Estimates, from a fitted model

# ML-estimated highest optical mode frequency [THz]; ML-estimated Debye temperature [K]; ML-estimated energy of formation [eV atom⁻¹]
K2HfCl6 = 9.89 180 -2.3
Se0.6S0.4 = 11.0 150 0.01
Ta2CdS2O8 = 32.1 300 -2.1
F-43m Hg0.74Cd0.26Se = 5.28 150 -0.33
Ba6Zn5Si2W3O24 = 30.6 340 -2.7
CrGeS3 = 13.2 290 -0.69
Ti3.59Ge0.41 = 9.32 400 -0.25
CuS2I = 11.8 200 -0.16
Ga3SbAs2 = 7.80 310 -0.34
Cu1.7Ni0.3O = 18.5 210 -0.68
SrAs2O4 = 24.2 290 -2.0
Na2GeH6 = 55.0 360 -0.04
Imm2 Y6MoBi2 = 5.72 220 -0.53
P0.8Hg0.2 = 15.0 250 -0.03
monoclinic CsBa2IO6 (P21/c, no. 14) = 21.4 260 -2.0
Sr3Lu2O6 = 18.5 360 -3.4
Ba2Sb2O7 = 22.9 440 -2.4
R-3c Ba3Si2S7 = 17.5 230 -1.8
Ba3Nb2CuO9 = 24.0 400 -2.9
F14K6Mg2Ti = 17.5 380 -3.4
K2HfSi2O7 = 31.4 470 -3.2
Li2Be3Al2Cl14 = 20.2 230 -1.8
CrGaO3 = 21.4 630 -2.3
Ho2In2SiO8 = 27.4 420 -3.0
BeSr2Se3 = 14.2 260 -1.8
NdSc3(AlO3)4 = 23.9 730 -3.7
Cs2NaMnO6N6 = 51.6 230 -0.76
LiVAsHO5 = 53.3 470 -1.9
Gd0.7Y0.3VS4 = 13.9 280 -1.4
Rb2Hf0.992Re0.008Cl6 = 9.67 160 -2.3
Dy5As3O15 = 26.7 410 -3.0
Ca7W4O19 = 27.1 420 -2.9